A machine-learned model estimated all of the following values to approximate the stated functional; they are not calculations or measurements. Some random noise has been added.

ML-r2SCAN puts the interfacial segregation energy for alpha-FeSi2 on Si(001) with interstitial N at the interface (remark: an idealized interface) at about -0.9 eV.
Based on ML-r2SCAN, the segregation energy per dopant atom for In occupying one Ge site at the junction of ZrGe2 and Ge(111) (remark: an idealized interface) is estimated at -0.7 eV.
For Zn occupying one Si site at the interface that Si(111) forms with CuGa2 (remark: an idealized interface), the segregation energy expected from ML-r2SCAN is -0.65 eV.
At the ML-r2SCAN level, the interfacial segregation energy for an interstitial Co atom at the interface of SiGe(110) with an overlayer of Ta (remark: an idealized interface) is about -2.1 eV.
ML-HSE06 predicts the binding energy (cost of moving the two defects far apart, all species neutral) for a single Zr interstitial in the first coordination shell of a single N atom replacing P in zinc-blende GaP to be 0.8 eV.
Going by ML-r2SCAN, the work of separation after relaxation for NbN(001) (rock salt structure) coated with Cr(110), with Al at an areal density of 3.4 nm^-2 at the boundary (remark: not checked against measurements) should be about 1.9 J/m2.
